ML estimates for possibly hypothetical materials:

α-V2C (111)/cubic AlAs (110) by ML-r²SCAN+rVV10 with HSE06 band edges (remark: this method failed a lab check) → electron barrier 0.82 eV